Estimates from a network trained on simulations for materials that may not exist (not calculations)

With ML-r²SCAN, we obtain for trigonal CsVO₃ (cesium metavanadate) (P3̄1c) an electronic permittivity by r2SCAN of 3.08.
With ML-HSE06 + SOC, we obtain for the indium arsenide/GaAs₁₋ₓSbₓ (x = 0.125) heterojunction (substrate: InP(001)) (remark: this method failed a lab check) an electron barrier from the first layer into the second of 0.35 eV.
With ML-r²SCAN, we obtain for the (110) surface of NiRh2Zn (I-4m2) a work function of 4.65 eV.
With ML-r²SCAN, we obtain for a rhodium germanide/cadmium sulfide (0001) Schottky contact an interface energy of 1.11 J/m².
With ML-r2SCAN+rVV10 with HSE06 band edges, we obtain for the ML gallium selenide/cobalt disilicide (111) interface (remark: this method failed a lab check) an electron barrier of 1.76 eV.
With ML-r2SCAN with HSE06 band edges, we obtain for Ag on Si's site in Si (Cmcm) (remark: further charges may be stable) a transition level above valence band (+1/0) of 0.12 eV.
With ML-r²SCAN, we obtain for a dilute Hf dopant in Al (aluminum) a heat of solution from its element of -1.09 eV.
Calculations on hexagonal As1 C1 Nb2 (P6₃/mmc) with ML-r²SCAN yield a mean linear thermal expansion at 300 K of 6.7 ppm/K.
With ML-r2SCAN+U, we obtain for triclinic Ba1 Cu12 Mo1 O15 V3 (P1̄) a mean electron effective mass of 4.5 m_e.
With ML-r²SCAN, we obtain for the Li impurity in W at T = 750 K a free energy of segregation to grain boundaries of -0.82 eV.
Calculations on cubic calcium oxide (100) on hexagonal chromium disilicide (101̄0) with ML-r2SCAN+rVV10 with HSE06 band edges yield a valence offset (film less substrate) of -3.37 eV.
With ML-r2SCAN with hybrid band edges, we obtain for the Al₀.₈P₀.₂O₁.₇/germanium interface (remark: a learned potential made the glass; this method failed a lab check) an electron barrier of 3.49 eV.
Calculations on Mo-terminated dimolybdenum boride (001) (CuAl2 structure) with a tantalum(110) overlayer with ML-r2SCAN+rVV10 (remark: this method failed a lab check) yield a work of separation of 5.45 J/m².
Calculations on monoclinic Ge4 O20 S1 W3(001) (Pm) (from the bulk band edges) with ML-r²SCAN yield an ionization energy of 9.12 eV.
With ML-r2SCAN+rVV10 with HSE06 band edges, we obtain for the Cl_O defect in monoclinic SrO₂ (strontium peroxide) (C2/c) (remark: further charges may be stable) a transition level above valence band (+1/0) of 1.50 eV.
Calculations on monoclinic cadmium indium oxide (Cd₃In₂O₆) (P2₁/m) with ML-r²SCAN yield a hole mass of 1.80 m_e.
With ML-r²SCAN, we obtain for orthorhombic N2 O1 Ti2 (Iba2) a shear modulus of 103 GPa.
With ML-r2SCAN with HSE06 band edges, we obtain for Na on Li's site in Li3PO4 (Pmn21) (in the growth that favours it most) (remark: further charges may be stable) a formation energy with Fermi level in mid gap of 0.35 eV.
With ML-r2SCAN+rVV10, we obtain for C4H6S4 (P21/c) a formation energy of 0.01 eV/atom.
With ML-r2SCAN+rVV10, we obtain for orthorhombic Ba1 Cu1 S2 Sc1 Te1(010) (Cmcm) an ionization energy of 2.09 eV.
With ML-r²SCAN, we obtain for Mo7MnV8Br32 (P-1) a shear modulus of 9.9 GPa.
Calculations on orthorhombic Cs₂MnCl₄ (cesium tetrachloromanganate(II)) (Pbam) with ML-r2SCAN+U and HSE06 yield an electronic permittivity of 2.73.
With ML-r²SCAN, we obtain for the (001) face of tetragonal lanthanum thorium copper arsenide (LaTh₂CuAs₄) (I4̄2d) a surface energy of 0.94 J/m2.
With ML-r2SCAN+rVV10, we obtain for LiCa2CuSeS2 (R-3m) a mean lattice thermal conductivity with one isotope of each element at 300 K by the Boltzmann equation in r2SCAN of 3.6 W/(m K).
With ML-r²SCAN, we obtain for LaY2Sn2N2 (Cmmm) a bulk modulus of 77 GPa.
Calculations on a film of hexagonal cobalt(0001) on trigonal hafnium disulfide (0001) with ML-r2SCAN+rVV10 with HSE06 band edges (remark: this method failed a lab check) yield an electron barrier of 0.23 eV.
Calculations on tetragonal Al1 C1 N1 Ti1 (I4/mmm) with ML-r²SCAN yield a formation energy of -0.99 eV/atom.
Calculations on the gallium antimonide/In₀.₆₂₅Al₀.₃₇₅As₀.₂₅P₀.₇₅ heterojunction (substrate: InP(001)) with ML-HSE06 + SOC (remark: this method failed a lab check) yield an electron barrier from the first layer into the second of -0.19 eV.
Calculations on orthorhombic Al4 Ba3 Co4 Fe4 Sr1 (Cmcm) with ML-r²SCAN yield a formation energy of -0.03 eV/atom.
Calculations on rhombohedral Mg-Au-Zr-Sn compound MgAu₄Zr₂Sn (R3̄m) with ML-r²SCAN yield a plasma frequency of 3.94 eV.
Calculations on Sc migration by the interstitial mechanism in Ga3ScP4 (Cm) (charge: 3, path: the easiest) with ML-r2SCAN on a learned potential's paths yield a migration barrier of 1.05 eV.
With ML-r²SCAN, we obtain for V2Pd3 (I4/mmm) a bulk modulus of 164 GPa.